Values estimated by a neural network for possibly hypothetical materials.

crystal; space group; case; theory; remark; result
NaEuN; P42/mmc; neutral N vacancy, N-rich; ML-r²SCAN; -; formation energy 1.83 eV
monolayer WSe2 on Mo(111); -; -; ML-r2SCAN+rVV10 with HSE06 band edges; this method failed a lab check; electron barrier 0.68 eV
monoclinic MgHf4S8; C2/m; -; ML-r2SCAN+rVV10; without LO-TO splitting; highest zone-center phonon frequency 360 cm⁻¹
triclinic LaZnCoCuAs2O10; P-1; -; ML-r2SCAN+U; -; hole mass 11.9 m_e